Estimates for ideal, clean interfaces

We ran ML-predicted r2SCAN+rVV10 on monoclinic ZnSiO3 (110) with a trigonal SnS2 (0001) overlayer and found that its W_sep is 0.29 J m⁻².
When orthorhombic Ir2Si (010) with a D022 NbGa3 (112) overlayer is calculated with ML-predicted r2SCAN+rVV10, the W_sep is 3.84 J m⁻².